Machine-learned estimates follow: all values approximate what the named method would give, and none is a calculation or measurement. Some random noise has been added.

The ML-r2SCAN data give the segregation energy (energy change on moving the dopant from inside the semiconductor to its most stable interface site) for the Ta5Si3/Si(111) heterointerface hosting the N_Si substitutional defect (remark: an idealized interface) as about -2.87 eV.
According to ML-r2SCAN, the best-site segregation energy (interface minus semiconductor interior) for interstitial Cl at the interface of VSi2 (CrSi2 type) on Si(110) (remark: an idealized interface) equals -3.4 eV.
Modelling In at a site normally held by Si in the interfacial region of NbRh3 (relaxed from COD 1539040)/SiGe(001) (remark: an idealized interface) with ML-r2SCAN, one finds that the segregation energy (dopant energy at the best interface site minus that inside the semiconductor) is -1.11 eV.
When C at an interstitial site at the boundary between Ge(001) and a film of IrSn (remark: an idealized interface) is treated with ML-r2SCAN, the solute segregation energy (energy with the dopant at its preferred interface site less that with it in the semiconductor) is about -2.5 eV.
If ML-r2SCAN is used for one As atom in place of a host Si atom at the interface between amorphous Tb2O3 and Si(001) (remark: an idealized interface; a learned potential made the glass), the resulting interface segregation energy (lowest-energy interface site minus semiconductor bulk site) is -0.1 eV.
With the ML-r2SCAN functional, the bulk-to-interface transfer energy (dopant energy at the best interface site minus that in the semiconductor) for an interstitial Ni atom placed at the amorphous HfO1.22N0.52-on-SiGe(001) interface (remark: an idealized interface; a learned potential made the glass) works out to -0.3 eV.
ML-r2SCAN predicts the interface segregation energy (lowest-energy interface site minus semiconductor bulk site) for an interstitial Zr atom in the interfacial region of Cr3Si (A15)/SiGe(001) (remark: an idealized interface) to be -2.3 eV.
Evaluating the segregation energy per dopant atom for the O interstitial at the boundary between Si(111) and a film of WGe2 (MoSi2 type) (remark: an idealized interface) with ML-r2SCAN gives -0.1 eV.
